{"compound": "V5Si3 contact to Ga2AsP (110)", "method": "ML-r2SCAN meta-GGA", "interfacial energy γ [J/m2]": 1.47}
{"compound": "Mn2Ge", "space_group": "Pnma", "system": "(210) surface", "method": "ML-r2SCAN meta-GGA", "work function [eV]": 4.39}
{"compound": "tetragonal Ba3TiS5 (001)/cubic Si (110) stack, lattice match 2", "method": "ML-r2SCAN+rVV10 with HSE06 band edges", "valence band offset (Ba3TiS5 relative to Si) [eV]": -0.85}
{"compound": "CoGa2Cl9", "space_group": "C2/m", "method": "ML-r2SCAN+U and HSE06", "clamped-ion dielectric permittivity ε(∞)": 3.17}
{"compound": "orthorhombic Ca3Ra5Sb", "space_group": "#63", "method": "ML-r2SCAN+D4", "modulus of rigidity (G) [GPa]": 7.2}
{"compound": "amorphous Te0.41Se0.25Ge0.21As0.08Sc0.05", "method": "ML-r2SCAN+D3", "remark": "a learned potential made the glass", "energy of formation (E_form) [eV/atom]": -0.08}
{"compound": "monoclinic Ti2CdO5", "space_group": "#5", "method": "ML-r2SCAN meta-GGA", "clamped-ion dielectric permittivity ε(∞)": 5.21}
{"compound": "monoclinic AgYSrS6O21", "space_group": "#11", "system": "S vacancy (Vac_{S}) diffusion, ion charge: 2, path: the easiest", "method": "ML-HSE06 on a learned potential's paths", "migration energy [eV]": 1.78}
{"compound": "In0.1875Al0.0625Ga0.75Sb/In0.3125Ga0.6875Sb on InAs0.625Sb0.375(001)", "method": "ML-HSE06+SOC", "remark": "this method failed a lab check", "conduction band offset (In0.3125Ga0.6875Sb relative to In0.1875Al0.0625Ga0.75Sb) [eV]": -0.07}
{"compound": "tetragonal Zn5Si2As3P13", "space_group": "#97", "method": "ML-r2SCAN meta-GGA", "ε_elec from r2SCAN": 11.2}
{"compound": "Li₄Y₃AsS₈", "space_group": "R3̄m, rhombohedral", "system": "manganese substitutional on yttrium, growth conditions most conducive to defect formation", "method": "ML-r2SCAN with HSE06 band edges", "remark": "further charges may be stable", "defect formation energy at mid-gap [eV]": -0.04}
{"compound": "cubic BaF2 (111)/hexagonal AlN (10-10) stack", "method": "ML-r2SCAN+rVV10 with HSE06 band edges", "valence band offset (BaF2 relative to AlN) [eV]": -3.95}
{"compound": "rhombohedral Mn3Ag2Br8", "space_group": "#166", "method": "ML-r2SCAN+U+rVV10", "hole eff. mass [mₑ]": 2.19}
{"compound": "CsSc3Te5", "space_group": "C2/m", "method": "ML-r2SCAN meta-GGA", "modulus of rigidity (G) [GPa]": 18.1}
{"compound": "Sb (0001)–ML PdSe2 interface", "method": "ML-r2SCAN+rVV10 with HSE06 band edges", "remark": "this method failed a lab check", "Schottky barrier Φ_n [eV]": 0.77}
{"compound": "LaPd5 contact to AlSb (001)", "method": "ML-r2SCAN meta-GGA", "interfacial energy γ [J/m2]": -0.69}
{"compound": "trigonal Mg3Se2S", "space_group": "#164", "method": "ML-r2SCAN+rVV10", "bulk modulus [GPa]": 73}
{"compound": "rhombohedral Hf2GeN4", "space_group": "#148", "system": "for T = 300 K", "method": "ML-r2SCAN meta-GGA", "lattice thermal conductivity κ_l in the absence of isotopic disorder [W/m-K]": 9.3}
{"compound": "KLuZnS3", "space_group": "Cmcm", "system": "temperature: 300", "method": "ML-r2SCAN meta-GGA", "direction-averaged phonon thermal conductivity of the isotopically pure crystal at 300 K from the Boltzmann transport equation with r2SCAN [W/m-K]": 2.09}
{"compound": "tetragonal Al8Ni4Zr", "space_group": "#139", "method": "ML-r2SCAN meta-GGA", "remark": "without LO-TO splitting", "maximum zone-center phonon frequency (no LO-TO splitting) [cm^-1]": 419}
{"compound": "AlB2-type YSi2 (10-10) deposited on trigonal MgO2H2 (0001)", "method": "ML-r2SCAN+rVV10 with HSE06 band edges", "remark": "this method failed a lab check", "Schottky barrier Φ_n [eV]": 4.55}
{"compound": "amorphous silicon germanium oxynitride (Ge/(Si+Ge) = 0.05, N/(N+O) = 0.77)", "method": "ML-r2SCAN with HSE06's shift", "remark": "a learned potential made the glass; this method failed a lab check", "predicted Tauc gap [eV]": 4.53}
{"compound": "NdSmO3", "space_group": "Pnma", "method": "ML-r2SCAN+U", "hole eff. mass [mₑ]": 1.97}
{"compound": "Cu (111)–NiSi (210) interface", "method": "ML-r2SCAN+rVV10", "remark": "this method failed a lab check", "work of separation [J/m2]": 3.06}